ML-r2SCAN gives La2IrZnAs2O2 in P-4m2 a ΔH_f of -2.01 eV atom⁻¹.
ML-r²SCAN+rVV10 predicts that monolayer Bi2Te3 on Sb(01-12) has a W_ad (unrelaxed) of 0.34 J/m2.
ML-HSE06 gives the (101) facet of Mn2TiO6 in P4_2/mnm (from the bulk band edges) an ionization potential of 8.04 eV.
ML-r²SCAN+rVV10 gives amorphous Al40Ga34Hf26 oxide (remark: a learned potential made the glass) a gravimetric density of 5.79 g cm⁻³.
ML-r2SCAN predicts that the (0001) facet of Hf6C in R-3 has a specific surface energy of 2.06 J/m2.
ML-r2SCAN predicts that the (010) facet of RbBiO2 in C2/c (from the bulk band edges) has an ionization potential of 3.74 eV.
ML-HSE06 gives BaLa2PdO5 in P4/mbm an estimated energy gap of 4.18 eV.
ML-PBEsol predicts that ZrNiGe in C2/m has a ΔH_f of -0.78 eV atom⁻¹.